# Output of a DFT surrogate for possibly hypothetical materials (not simulated directly)

When Sr2Ta2O7 (space group C2/m) (at 300 K) is calculated with ML-r2SCAN, the phonon frequency below which 90% of the heat is carried is 168 cm^-1.